{"compound": "crystalline IrW/HfO₂, interfacial oxygen 7 nm⁻²", "method": "ML-r²SCAN", "remark": "a learned potential made the glass; this method failed a lab check", "effective gate work function φm,eff [eV]": 5.33}
{"compound": "crystalline Sr₃Nb/ZrO₂", "method": "ML-r²SCAN", "remark": "a learned potential made the glass; this method failed a lab check", "effective gate work function φm,eff [eV]": 3.49}
{"compound": "largely disordered Lu₃Sc/ZrO₂", "method": "ML-r²SCAN", "remark": "a learned potential made the glass; this method failed a lab check", "effective gate work function φm,eff [eV]": 3.52}
{"compound": "crystalline Nb₃VN₄/Al₂O₃, interfacial oxygen 4.5 nm⁻²", "method": "ML-r²SCAN", "remark": "a learned potential made the glass; this method failed a lab check", "effective gate work function φm,eff [eV]": 5.29}
{"compound": "largely disordered TaZr/ZrO₂", "method": "ML-r²SCAN", "remark": "a learned potential made the glass; this method failed a lab check", "effective gate work function φm,eff [eV]": 3.66}
{"compound": "MgSc on amorphous HfO2", "method": "ML-r²SCAN", "remark": "a learned potential made the glass; this method failed a lab check", "effective gate work function φm,eff [eV]": 3.29}
{"compound": "largely disordered Hf/HfSiO₄", "method": "ML-r²SCAN", "remark": "a learned potential made the glass; this method failed a lab check", "effective gate work function φm,eff [eV]": 3.85}
{"compound": "Tl₃Ni/ZrO₂", "method": "ML-r²SCAN", "remark": "a learned potential made the glass; this method failed a lab check", "effective gate work function φm,eff [eV]": 3.91}
{"compound": "crystalline MoWN2 on amorphous Al2O3 with 2 O/nm² between them", "method": "ML-r²SCAN", "remark": "a learned potential made the glass; this method failed a lab check", "effective gate work function φm,eff [eV]": 4.38}
{"compound": "Al3Tl on amorphous SiO2", "method": "ML-r²SCAN", "remark": "a learned potential made the glass; this method failed a lab check", "effective gate work function φm,eff [eV]": 3.85}
{"compound": "largely disordered LaY on amorphous HfO2 with 7 O/nm² between them", "method": "ML-r²SCAN", "remark": "a learned potential made the glass; this method failed a lab check", "effective gate work function φm,eff [eV]": 3.31}
{"compound": "Al₃In/Al₂O₃", "method": "ML-r²SCAN", "remark": "a learned potential made the glass; this method failed a lab check", "effective gate work function φm,eff [eV]": 3.70}
{"compound": "crystalline Nb₃Y/HfO₂, interfacial oxygen 4.5 nm⁻²", "method": "ML-r²SCAN", "remark": "a learned potential made the glass; this method failed a lab check", "effective gate work function φm,eff [eV]": 3.51}
{"compound": "Lu3Fe on amorphous HfSiO4", "method": "ML-r²SCAN", "remark": "a learned potential made the glass; this method failed a lab check", "effective gate work function φm,eff [eV]": 3.71}
{"compound": "NbZn/Al₂O₃", "method": "ML-r²SCAN", "remark": "a learned potential made the glass; this method failed a lab check", "effective gate work function φm,eff [eV]": 3.92}
{"compound": "crystalline NbZr/Al₂O₃, interfacial oxygen 7 nm⁻²", "method": "ML-r²SCAN", "remark": "a learned potential made the glass; this method failed a lab check", "effective gate work function φm,eff [eV]": 3.56}
{"compound": "crystalline W₃TiN₄/SiO₂", "method": "ML-r²SCAN", "remark": "a learned potential made the glass; this method failed a lab check", "effective gate work function φm,eff [eV]": 4.87}
{"compound": "Sb₃Al/HfSiO₄", "method": "ML-r²SCAN", "remark": "a learned potential made the glass; this method failed a lab check", "effective gate work function φm,eff [eV]": 4.21}
{"compound": "crystalline HfW/ZrO₂", "method": "ML-r²SCAN", "remark": "a learned potential made the glass; this method failed a lab check", "effective gate work function φm,eff [eV]": 3.62}
{"compound": "W₃Ni/HfSiO₄", "method": "ML-r²SCAN", "remark": "a learned potential made the glass; this method failed a lab check", "effective gate work function φm,eff [eV]": 4.32}
{"compound": "La3Au on amorphous HfSiO4 with 2 O/nm² between them", "method": "ML-r²SCAN", "remark": "a learned potential made the glass; this method failed a lab check", "effective gate work function φm,eff [eV]": 3.68}
{"compound": "crystalline Pd₃Ir/Al₂O₃, interfacial oxygen 2 nm⁻²", "method": "ML-r²SCAN", "remark": "a learned potential made the glass; this method failed a lab check", "effective gate work function φm,eff [eV]": 5.67}
{"compound": "largely disordered Al3Ti on amorphous Al2O3 with 7 O/nm² between them", "method": "ML-r²SCAN", "remark": "a learned potential made the glass; this method failed a lab check", "effective gate work function φm,eff [eV]": 3.46}
{"compound": "largely disordered Zr3Tc on amorphous HfO2 with 7 O/nm² between them", "method": "ML-r²SCAN", "remark": "a learned potential made the glass; this method failed a lab check", "effective gate work function φm,eff [eV]": 3.47}